Surrogate-model predictions

compound	space group	case	method	remark	result
alpha-quartz SiO2	P3221	Sc_Si substitution beside As at a Si site	ML-estimated HSE06	shallow levels aren't counted	+1/0 level, VBM-referenced 0.56 eV
Hf0.5Zr0.5O2 in hafnia's polar orthorhombic form, with Hf and Zr in alternate (001) planes	-	Re atom occupying a Zr site beside a Ca atom occupying a Hf site	surrogate HSE06	-	binding energy of the pair in charge state -1 0.48 eV
anatase TiO2	-	Mo_Ti-Y_Ti pair	estimated HSE06	shallow levels aren't counted	depth of the +1/0 level below the CBM 0.64 eV
diamond cubic Si	-	vanadium in an interstitial position next to Fe in an interstitial position	ML-hybrid DFT (HSE06)	-	Eb (energy released on pairing) for (Fe_i-vanadium_i) (q = +2) from Fe_i (q = +1) + vanadium_i (q = +1) 0.24 eV